# Properties predicted by machine learning for materials that may not exist (not simulated directly)

Calculations on melt-quenched amorphous Si$_{0.66}$Al$_{0.22}$Y$_{0.12}$O$_{0.53}$N$_{0.87}$ with ML-r2SCAN with HSE06's shift (remark: a learned potential made the glass; this method failed a lab check) yield an estimated optical band gap E$_{g}$ from the Tauc plot of 4.62 eV. Calculations on melt-quenched amorphous As$_{7}$Sb$_{15}$Se$_{78}$ (at.%) with ML-r2SCAN with HSE06's shift (remark: a learned potential made the glass; this method failed a lab check) yield an estimated optical band gap E$_{g}$ from the Tauc plot of 1.29 eV. With ML-r2SCAN with HSE06's shift, we obtain for amorphous Sn44Al28In15Pd13 oxide (remark: a learned potential made the glass; this method failed a lab check) an estimated optical band gap E$_{g}$ from the Tauc plot of 2.83 eV. With ML-r2SCAN with HSE06's shift, we obtain for melt-quenched amorphous Ga$_{22}$Ge$_{37}$As$_{6}$S$_{35}$ (at.%) (remark: a learned potential made the glass; this method failed a lab check) an estimated optical band gap E$_{g}$ from the Tauc plot of 0.87 eV. Calculations on melt-quenched amorphous Sr$_{0.63}$Si$_{0.23}$Zr$_{0.14}$O$_{0.95}$N$_{0.28}$ with ML-r2SCAN with HSE06's shift (remark: a learned potential made the glass; this method failed a lab check) yield an estimated optical band gap E$_{g}$ from the Tauc plot of 3.69 eV. With ML-r2SCAN with HSE06's shift, we obtain for melt-quenched amorphous HfO$_{2}$–TiO$_{2}$–Ta$_{2}$O$_{5}$–ZnO (78.3 mol% HfO$_{2}$, 12.7 mol% TiO$_{2}$, 5.8 mol% Ta$_{2}$O$_{5}$, 3.2 mol% ZnO) (remark: a learned potential made the glass; this method failed a lab check) an estimated optical band gap E$_{g}$ from the Tauc plot of 4.42 eV. Calculations on melt-quenched amorphous Si$_{13}$Te$_{5}$Se$_{82}$ (at.%) with ML-r2SCAN with HSE06's shift (remark: a learned potential made the glass; this method failed a lab check) yield an estimated optical band gap E$_{g}$ from the Tauc plot of 1.45 eV. Calculations on melt-quenched amorphous GeO$_{2}$–ZnO–WO$_{3}$–Ga$_{2}$O$_{3}$ (48.7 mol% GeO$_{2}$, 29.6 mol% ZnO, 15.9 mol% WO$_{3}$, 5.8 mol% Ga$_{2}$O$_{3}$) with ML-r2SCAN with HSE06's shift (remark: a learned potential made the glass; this method failed a lab check) yield an estimated optical band gap E$_{g}$ from the Tauc plot of 4.23 eV. Calculations on melt-quenched amorphous Ge$_{28}$Te$_{21}$Se$_{6}$S$_{45}$ (at.%) with ML-r2SCAN with HSE06's shift (remark: a learned potential made the glass; this method failed a lab check) yield an estimated optical band gap E$_{g}$ from the Tauc plot of 1.32 eV. With ML-r2SCAN with HSE06's shift, we obtain for melt-quenched amorphous W$_{25}$Ga$_{20}$Sb$_{10}$Se$_{45}$ (at.%) (remark: a learned potential made the glass; this method failed a lab check) an estimated optical band gap E$_{g}$ from the Tauc plot of 1.56 eV. With ML-r2SCAN with HSE06's shift, we obtain for melt-quenched amorphous Sr$_{24}$Ge$_{11}$Si$_{26}$Se$_{39}$ (at.%) (remark: a learned potential made the glass; this method failed a lab check) an estimated optical band gap E$_{g}$ from the Tauc plot of 1.96 eV. With ML-r2SCAN with HSE06's shift, we obtain for amorphous Zn51N49 oxynitride with 55% N (remark: a learned potential made the glass; this method failed a lab check) an estimated optical band gap E$_{g}$ from the Tauc plot of 3.74 eV. Calculations on melt-quenched amorphous Ta$_{51}$As$_{35}$Te$_{14}$ (at.%) with ML-r2SCAN with HSE06's shift (remark: a learned potential made the glass; this method failed a lab check) yield an estimated optical band gap E$_{g}$ from the Tauc plot of 2.18 eV. Calculations on amorphous Hf55P26Nb19 oxide with ML-r2SCAN with HSE06's shift (remark: a learned potential made the glass; this method failed a lab check) yield an estimated optical band gap E$_{g}$ from the Tauc plot of 4.52 eV. With ML-r2SCAN with HSE06's shift, we obtain for melt-quenched amorphous HfO$_{2}$–ZrO$_{2}$–Al$_{2}$O$_{3}$ (50.8 mol% HfO$_{2}$, 36.2 mol% ZrO$_{2}$, 13 mol% Al$_{2}$O$_{3}$) (remark: a learned potential made the glass; this method failed a lab check) an estimated optical band gap E$_{g}$ from the Tauc plot of 5.34 eV. Calculations on amorphous Ta75Si20Ti5 oxide with ML-r2SCAN with HSE06's shift (remark: a learned potential made the glass; this method failed a lab check) yield an estimated optical band gap E$_{g}$ from the Tauc plot of 4.71 eV.